Ag2Cr3Ce4Si3O24 in Pbca by ML-r²SCAN => high-frequency dielectric constant 4.56
Ce2ThO6 in P-3 by ML-r²SCAN => high-frequency dielectric constant 5.97
V2FePtSb2 in I-42d by ML-HSE => high-frequency dielectric constant 21.6
Na3ScIn2S6 in C2/m by ML-r²SCAN => high-frequency dielectric constant 5.59